Estimates, from a fitted model

# ML-estimated bulk modulus [GPa]; ML-estimated volume per atom [Å³ per atom]
Nd2Mg1.11Pd1.89 (space group P4/mbm) | 66 23.4
SrSnF6 | 23.4 17.21
Mn0.01Ni0.99SbTe | 84 21.0
Mn0.0222Zn0.7178Co0.18Mg0.08Al1.99O4 | 211 9.55
ZrTeO | 44.9 20.5
RhOBi | 145 16.12
SrSm2Fe2O7 | 159 12.56
MnFeS2 | 62 18.54